Estimates from a network trained on simulations for known or invented materials.

Formula & Symmetry & Functional & Electron effective mass [m_e] \\
\hline
triclinic GeBr$_4$ & P$\bar{1}$, triclinic & ML-r2SCAN+rVV10 & 1.03 \\
monoclinic NaPd$_3$PbSe$_7$Br$_{19}$ & P2$_1$/c, monoclinic & ML-r2SCAN+rVV10 & 2.76 \\
triclinic C$_{12}$H$_{12}$F$_5$NO$_4$Ti & P$\bar{1}$, triclinic & ML-r2SCAN+rVV10 & 14.5 \\
triclinic Ti$_2$H$_8$N$_8$O$_6$Sr & P$\bar{1}$, triclinic & ML-r2SCAN+rVV10 & 13.0 \\
triclinic KRbNb$_2$CrWO$_{12}$ & P$\bar{1}$, triclinic & ML-r2SCAN & 5.8 \\
orthorhombic ZnAs$_2$S$_4$ & Pnma, orthorhombic & ML-r2SCAN & 0.51 \\
CaAg16SnGe2S14 & Cmc21 & ML-r2SCAN+rVV10 & 0.252 \\
tetragonal MgBe$_8$C$_3$N$_2$ & I$\bar{4}$m2, tetragonal & ML-r2SCAN & 0.45 \\
HgAl2Se4 & I-4 & ML-r2SCAN+rVV10 & 0.208 \\
orthorhombic CaF$_2$O$_4$ & Pbcm, orthorhombic & ML-r2SCAN & 3.4 \\
orthorhombic SrBiCuS$_3$ & Pnma, orthorhombic & ML-r2SCAN & 0.61 \\
MgTi5O11 & Cmc21 & ML-r2SCAN & 3.9 \\